ML estimates for known or invented materials (not calculations)

CaSnB12 [P-42_1m] was studied in ML-HSE06, where its estimated band gap equals 1.08 eV.
Within ML-HSE06, bobierrite (Mg3(PO4)2·8H2O) is found to have an estimated band gap of 7.06 eV.
DyV5O8 [P2_1/c] was studied in ML-HSE06 (remark: 4f levels left out), where its estimated band gap equals 1.37 eV.
SnVGa4 [I4/mmm] was studied in ML-HSE06, where its estimated band gap equals 0.00 eV.
Within ML-HSE06, Bi3P [Pmm2] is found to have an estimated band gap of 0.00 eV.
Within ML-HSE06, C12H20ClN5 [P-1] is found to have an estimated band gap of 4.80 eV.
Cu2CdSnTe3C [Cm] was studied in ML-HSE06, where its estimated band gap equals 0.13 eV.
GaAlS3 [P321] was studied in ML-HSE06, where its estimated band gap equals 3.08 eV.
LaTb3Se6 [P21/c] was studied in ML-HSE06 (remark: 4f levels left out), where its estimated band gap equals 1.91 eV.
Within ML-HSE06+D3, SiTe2MoO8 [P21/m] is found to have an estimated band gap of 3.11 eV.
Sr7Ir(BO3)6 [R-3] was studied in ML-HSE06, where its estimated band gap equals 1.97 eV.
MgAlIO6 [P4_2nm] was studied in ML-HSE06, where its estimated band gap equals 3.53 eV.
ordered Te0.5Se0.5SMo [Pm] was studied in ML-HSE06, where its estimated band gap equals 0.67 eV.
Na2BaThF8 [C2] was studied in ML-HSE06, where its estimated band gap equals 8.92 eV.
Within ML-DD-RSH-CAM with spin-orbit coupling, Be2SeO [I-42d] is found to have an estimated band gap of 4.93 eV.
Within ML-HSE06, Cs2CaThSe4 [P-1] is found to have an estimated band gap of 2.97 eV.